ML-r2SCAN+rVV10 with HSE06 band edges gives I4/mcm Ta5Si3(110) on Cmc21 Bi2SiO5(100) (remark: this method failed a lab check) an electron injection barrier of 1.24 eV.
ML-r²SCAN gives Co5Zn8 [I-43m] an intrinsic resistivity at 300 K of 17.8 μΩ-cm.
ML-r²SCAN predicts that Zr₃Au on an amorphous ZrO₂ substrate (remark: a learned potential made the glass; this method failed a lab check) has an effective work function (EWF) of 3.72 eV.
ML-r²SCAN predicts that Ba₂La₂PbSe₁₀ [No. 227] has an estimated band-gap energy of 0.87 eV.
ML-r2SCAN+rVV10 predicts that In₂O₃/SnO₂-doped ZnO glass (8.7 mol% In₂O₃ and 7.6 mol% SnO₂) (remark: a learned potential made the glass) has a mass density ρm of 5.96 g cm⁻³.
ML-r2SCAN+rVV10 with HSE06 band edges predicts that Be(0001) on Sc2Si2O7(110) (thortveitite structure) has an electron injection barrier of 1.95 eV.
ML-r2SCAN+D3 gives amorphous As14Ge6Se80 (remark: a learned potential made the glass) a formation energy per atom (ΔEf) of 0.00 eV per atom.
ML-r²SCAN predicts that a (102̄)-oriented surface of Ti₁₁O₁₈ [No. 1] has a surface energy of 1.14 J/m^2.
ML-r2SCAN with HSE06 band edges gives a barium vacancy (V_Ba) in BaLa₂In₂S₇ [No. 136] (under the most favorable growth conditions for the defect) (remark: further charges may be stable) a defect formation energy with EF halfway between the VBM and CBM of 1.06 eV.
ML-r2SCAN+rVV10 with HSE06 band edges gives Cu (100)/1L-antimonene (remark: this method failed a lab check) an electron injection barrier of 0.74 eV.
ML-r2SCAN+U predicts that the (110) surface of FeTi2TaO8 [Pmma] has a surface energy of 0.88 J/m^2.
ML-r²SCAN predicts that a (111)-oriented surface of Sr₂ZrNbO₆ [No. 123] has a work function of 2.70 eV.
ML-r²SCAN gives Hf₃PbN₂ [No. 194] a bulk elastic modulus of 177 GPa.
ML-r²SCAN gives amorphous Si42In34Sn24 oxide (remark: a learned potential made the glass) a static relative permittivity of 9.9.
an ML model of an optimally tuned hybrid with spin-orbit coupling gives Zn₃As₂S₈ [No. 5] an estimated band-gap energy of 3.15 eV.
ML-r²SCAN predicts that Bi₂Pd₅ [No. 15] has an estimated band-gap energy of 0.00 eV.
ML-r²SCAN gives Se₅₃Te₂₄In₁₅Sn₈ glass (remark: a learned potential made the glass) a static relative permittivity of 22.0.
ML-HSE06 predicts that SmHo₃Se₆ [No. 11] (remark: 4f levels left out) has an estimated band-gap energy of 1.39 eV.
ML-r2SCAN+rVV10 predicts that Co (0001)/1L-WSSe (S side down) has a work of adhesion W_adh for rigid separation of 1.12 J/m^2.
ML-HSE06 predicts that Rb₁₅Ga(BF₄)Br₉Cl₆ [No. 160] has an estimated band-gap energy of 5.04 eV.
ML-r2SCAN+rVV10 gives a (100)-oriented surface of Ti₆Mn₂Co₃Ir₂Rh₇ [No. 1] a surface energy of 2.69 J/m^2.
ML-r2SCAN+rVV10 predicts that LiZn₈GaSe₂S₈ [No. 10] has an effective mass of a hole (m*h) of 0.91 m₀.
ML-r2SCAN+rVV10 predicts that bilayer Li3TeO3(OH) (remark: this method failed a lab check) has a separation work of 0.290 J/m^2.
ML-r2SCAN+U gives PbMn(SO₄)₂ [No. 96] a shear modulus of 29.0 GPa.
ML-r2SCAN+rVV10 with HSE06 band edges gives P42/mnm MnO2(101) on Fm-3m Na2Te(110) a band offset VBM(MnO₂) − VBM(Na₂Te) of -0.91 eV.
ML-r2SCAN+U predicts that PdGeTeO₆ [No. 149] (remark: without LO-TO splitting) has a top zone-centre optical mode of 699 cm-1.
ML-r²SCAN predicts that Rh₉Ir₂Cu [No. 123] has a bulk elastic modulus of 284 GPa.
ML-r2SCAN+rVV10 gives B1 ErAs (100) on half-Heusler ThNiSn (100) (remark: this method failed a lab check) an interface separation energy of 1.68 J/m^2.
ML-r2SCAN+rVV10 predicts that TeO₂-Nb₂O₅ glass (molar ratio 83:17) (remark: a learned potential made the glass) has a mass density ρm of 5.26 g cm⁻³.
ML-r²SCAN predicts that YW on amorphous HfO2 (remark: a learned potential made the glass) has a work of adhesion Wad for rigid separation of 3.36 J/m^2.
ML-r²SCAN predicts that Mg₂CoGe [No. 194] has an intrinsic resistivity at 300 K of 17.8 μΩ-cm.
ML-r²SCAN gives a film of Tb on InGaP₂ (110) an interface energy per unit area of -3.56 J/m^2.